Crystal; Space group; Theory; Result
HfNiO3; #161; ML-r2SCAN+U; hydrostatic bulk modulus 193 GPa
InGa2Se4; Cc; ML-r2SCAN+rVV10; mean phonon frequency 143 cm-1